Compound, Space group, Case, Theory, Remark, Result
ordered In0.25Al0.75Sb, I-42m, temp. 300 K, ML-r2SCAN+rVV10, -, isotopically pure lattice thermal conductivity 20 W/(m K)
β-Al0.75In0.5Ga0.75O3/β-Ga1.25Al0.75O3 heterojunction (substrate: β-In0.25Ga1.75O3(010)), -, -, an ML model of a dielectric-dependent hybrid + SOC, this method failed a lab check, hole barrier from the first layer into the second 0.0 eV
film of orthorhombic ScGe2(010) on cubic Nb3Sn(100), -, -, ML-r2SCAN+rVV10, this method failed a lab check, work of separation 3.7 J/m²
CaSi(BO3)2, R-3, Sr on the Ca site, ML-r2SCAN with HSE06 band edges, further charges may be stable, transition level above valence band (+1/0) 1.4 eV
ordered Ga0.9375Al0.0625N, Im-3m, -, ML-r2SCAN, -, electronic permittivity by r2SCAN 7.4
GaAs0.375Sb0.625/Al0.25Ga0.75P on GaAs0.75P0.25(001), -, -, ML-HSE06 + SOC, this method failed a lab check, electron barrier from the first layer into the second -0.1 eV
film of cubic BP(110) on tetragonal AlInAs2(001) [zincblende (100)], -, -, ML-r2SCAN+rVV10, this method failed a lab check, work of separation 0.8 J/m²
Y2SnS, Pmn21, "neutral S monovacancy, S-rich", ML-r2SCAN+rVV10, -, defect formation energy 5.0 eV
amorphous Mo95Mg5 oxide, -, -, ML-r2SCAN+rVV10, a learned potential made the glass, Young's modulus 41 GPa
Ga(010) bonded to LaOBr(001) (matlockite type), -, -, ML-r2SCAN+rVV10, this method failed a lab check, work of separation 0.2 J/m²
WSe2 monolayer contacted by ZrN(100), -, -, ML-r2SCAN+rVV10 with HSE06 band edges, this method failed a lab check, electron barrier 0.3 eV
Si0.875Ge0.03125Sn0.09375/AlP0.3125As0.6875 heterojunction (substrate: In0.5Ga0.5As(001)), -, -, ML-HSE06 + SOC, this method failed a lab check, electron barrier from the first layer into the second 0.4 eV
Zr15AsO32, P1, -, ML-r2SCAN+U and HSE06, -, electronic permittivity 4.6
CaZn5Os5Rh, P6/mmm, (10-13) slab, ML-r2SCAN, -, surface energy 1.7 J/m2
La5Ge3N9, Aea2, (102) slab, ML-r2SCAN, -, ionization energy 3.7 eV
Mn2SiNi3Rh2, C2/m, -, "ML-r2SCAN, quasi-harmonic to first order", -, mean linear thermal expansion at 300 K by r2SCAN 11 10⁻⁶/K
Ba2OS, Pmn21, -, ML-r2SCAN, -, electronic permittivity by r2SCAN 4.3
AuGaAl4, P4/mmm, (113) slab, ML-r2SCAN, -, surface energy 1.0 J/m2
CdGaPS, R3m, C on P's site, ML-HSE06, further charges may be stable, transition level above valence band (0/-1) 0.1 eV
Ga4SiC4, Pnma, temperature: 300, ML-r2SCAN+rVV10, -, mean lattice thermal conductivity with one isotope of each element at 300 K by the Boltzmann equation in r2SCAN 12 W/(m K)
"hexagonal GaN(0001)A covered by hexagonal TaB2(10-11), lattice match 3", -, -, ML-r2SCAN+rVV10 with HSE06 band edges, this method failed a lab check, electron barrier 1.2 eV
Zn(0001) on CaZrO3(001) (orthorhombic perovskite structure), -, -, ML-r2SCAN+rVV10 with HSE06 band edges, -, electron barrier 1.7 eV
CuMg30VO32, Pmmm, "vacancy-mediated Mg self-diffusion, ion charge: 2, path: the easiest", ML-r2SCAN+U on a learned potential's paths, -, migration barrier 2.1 eV
MgSnSe3, Fddd, -, ML-r2SCAN+rVV10, -, shear modulus 26 GPa
Ag6SiO4(SO4), I41/amd, N on the S site, "an ML model of the study of a defect (r2SCAN, against HSE06's band edges)", further charges may be stable, "defect's formation energy in mid-gap, under the growth that favours it 4.4 eV"
ordered ZnSe0.5S0.5, R-3m, -, ML-r2SCAN, -, mean lattice thermal conductivity with one isotope of each element at 300 K by the Boltzmann equation in r2SCAN 2.6 W/(m K)
LiCdAlP2, P-4m2, interstitial Cd, ML-r2SCAN with HSE06 band edges, further charges may be stable, transition level above valence band (+1/0) 1.6 eV
Li2CdSnHg3Te7, I41/a, "Te monovacancy, at the defect's most favorable μ limit", ML-r2SCAN+rVV10 with HSE06 band edges, further charges may be stable, formation energy with Fermi level in mid gap 1.2 eV
LaMg3Co, P21/m, (10-1) slab, an ML model of the study of adsorption in HSE06 (starting from r2SCAN's structures), -, adsorption energy of H by HSE06 -0.6 eV
MnBi2O4, P42/mbc, "(100) surface, from the bulk band edges", ML-HSE06, -, ionization energy 5.5 eV
YZn2SiGe2, P-6m2, "neutral Ge monovacancy, Ge-rich", ML-r2SCAN, -, defect formation energy 0.5 eV
Be3Ge2SiAs6, Pna21, H interstitial, "an ML model of the study of a defect (r2SCAN+rVV10, against HSE06's band edges)", further charges may be stable, "defect's formation energy in mid-gap, under the growth that favours it 2.0 eV"